Machine-learning estimates, not calculations

ML-estimated HSE06 predicts that Y on Al's site next to interstitial Ni in wurtzite AlN (P63mc) (remark: shallow levels aren't counted) has a +1/0 level relative to the VBM of 2.63 eV.
ML-HSE06 gives a Ti atom occupying a Ga site beside a Li_Ga substitution in wurtzite GaN (remark: shallow levels aren't counted) a transition level above valence band (+1/0) of 0.15 eV.